Rough figures, taken from calculations and perturbed at random

## α-Al2O3 [R-3c], C in place of one Al atom next to C on the O site
approximate HSE06 results
remark: C_Al–C_O(+5) may not be converged; the host may rearrange around C_Al–C_O(+5); C_O(+4) may not be converged; a level of C_Al–C_O may be missing
binding energy (positive if they attract) (C_Al(+1) + C_O(+4) → C_Al–C_O(+5)): 3.08 eV

## bixbyite In2O3, complex of magnesium on the indium site and the oxygen vacancy
approximate HSE06 results
fixed-charge binding energy (q = +1): 1.19 eV

## Hf0.5Zr0.5O2 in hafnia's polar orthorhombic form, with Hf and Zr in alternate (001) planes, substitutional W on the Hf sublattice beside a N_O substitution
approximate HSE06 results
remark: some electrons of N_O–W_Hf(-4) may be the host's own; some electrons of W_Hf(-3) may be the host's own; a level of N_O–W_Hf may be missing
complex binding energy, N_O(-1) + W_Hf(-3) → N_O–W_Hf(-4): -0.27 eV

## rutile TiO2, complex of Ga substituting for Ti and substitutional Ga on the Ti site at nearest-neighbour separation
approximate HSE06 results
remark: sensitive to the host's soft mode; Ga_Ti–Ga_Ti can rearrange into a lower defect
complex binding energy, Ga_Ti(-1) + Ga_Ti(-1) → Ga_Ti–Ga_Ti(-2): 0.09 eV

## cubic Y2O3, Al-on-Y substitution next to a single H interstitial
approximate HSE06 results
binding energy for all-neutral constituents: -0.04 eV

## ZrSiO4 [I41/amd], 1NN complex of P substituting for Si with interstitial H
approximate HSE06 results
binding energy when E_F lies at mid-gap: -0.71 eV

## monoclinic HfO2 [P21/c], nearest-neighbor pair of N on the O site and an In atom occupying a Hf site
approximate HSE06 results
binding energy for all-neutral constituents: 1.51 eV

## zinc-blende AlAs, C on As's site next to a vacancy of As
approximate HSE06 results
complex binding energy for total charge +2: 1.29 eV